According to ML-r²SCAN+rVV10, KSrAcCl6 (P312) has an energy separation ΔE to the next valence band of 0.027 eV.
According to ML-r²SCAN, Ca₆IrPd₁₁SbSi₂ (P321) has a visible light transmittance of a 10 nm film of 32.5 %.
At the ML-r²SCAN+U level, NaV3O7 (C2) shows a bulk modulus under hydrostatic loading of 69 GPa.
According to ML-r²SCAN, a neutral Al vacancy in Ti3Al8Co2Pd10 (C2/m) (Al-rich) has a formation energy without structural relaxation of 2.45 eV.
According to ML-r²SCAN, Ag₈NaNp₅Se₁₀Te (Cmc2₁) has a minimum lattice thermal conductivity of 0.447 W/(m·K).
According to ML-r²SCAN, BaCa2Ga6O12 (P-6) has a piezoelectric voltage constant g_33 maximized over crystal orientation of 17 mV m/N.
According to ML-r²SCAN, CNY₂ (P4/mmm) has a Poisson's ratio (μ) of 0.230.
At the ML-r²SCAN+rVV10 level, HfPaS₆ (Pm) shows a ⟨ω_ph⟩ of 215 1/cm.
At the ML-r²SCAN+rVV10 and r²SCAN level, sodium diselenide (P-62m) shows a mean longitudinal optical phonon energy of 23.9 meV.
According to ML-r²SCAN+rVV10, Ga₂P₆Ra₅ (P2₁) has a stiffness coefficient c12 of 25 GPa.
According to ML-HSE, olivine GeLiO₄Sc has an optical polarizability of 8.2 Å³ per formula unit.
According to ML-r²SCAN shifted to the HSE06 gap, FrO₈P₂Sb (P-3) has a V-number of 53.3.
At the ML-r²SCAN level, Ir₅NbTi₄ (P4/mmm) shows an imaginary part of the interband dielectric function at 0.5 eV of 55.
At the ML-r²SCAN level, Fe₂Ir₅Rh₂ (P-1) shows a predicted SOC-corrected band gap of 0.00 eV.
According to ML-r²SCAN, Nb₃Sc₅Se₂ (P-3m1) has a Young's modulus E of 114 GPa.
According to ML-r²SCAN, As₂Ca₂CoO₂Zn₂ (I4/mmm) has a bulk modulus under hydrostatic loading of 79 GPa.